Approximate values: calculated results with some random noise added.

According to approximate DFT-r2SCAN, the free energy of segregation to grain boundaries for Ta with I in solid solution (650 K) equals -1.12 eV.
For 1L-In2Se3-tet/1L-GaS (remark: this method failed a lab check: barrier for holes), approximate r2SCAN+rVV10 with HSE06 band edges gives the hole barrier from the lower sheet into the upper as about -1.43 eV.
The approximate DFT-HSE06 prediction for the transition level above valence band (0/-1) of the lithium–magnesium complex (LiAl–MgAl) in wurtzite AlN (P6₃mc) is 0.65 eV.
Here the electron barrier from the lower sheet into the upper for 1L-SiH/1L-ZrS₃ is given by approximate r2SCAN+rVV10 with HSE06 band edges as 2.02 eV.
The predicted binding energy (positive if they attract) (between neutral defects) for the gallium–tin complex (GaSi–SnGe) in zincblende SiGe (ordered alloy phase) (remark: Sn_Ge(0) can rearrange into a lower defect), using approximate DFT-HSE06, is about -0.21 eV.
We consider C migration by the interstitial mechanism in La2O3 (P-3m1, hexagonal, charge -2), for which the approximate DFT-HSE06 migration barrier (within the (0 0 1) plane) is 2.22 eV.
Turning to the titanium–vacancy complex (TiHf–VO) in HfO₂ (Pca2₁), the approximate DFT-HSE06 binding energy (positive if they attract) (between neutral defects) amounts to about 0.6 eV.
Question: For the titanium–vacancy complex (TiHf–VHf) in monoclinic HfO₂ (P2₁/c) (remark: the host may rearrange around Ti_Hf–v_Hf(-2); Ti_Hf–v_Hf(-4) may not be converged; Ti_Hf–v_Hf can rearrange into a lower defect), what is the transition level above valence band (-2/-4) in approximate DFT-r2SCAN? Answer: about 1.2 eV.
If approximate DFT-HSE06 is used for O in place of As at the interface of AlAs on GaAs(001) (1.56×10¹⁴ per cm²) (remark: a nearly equal site gives another shift), the resulting segregation energy (from the interior of AlAs) is -0.06 eV.
